# Estimates from a network trained on simulations for real and hypothetical materials (not calculations)

Calculations on CsCo24Ge26 in Pm with ML-r2SCAN yield a magnitude of the spin polarization at the Fermi level of 1.8 %.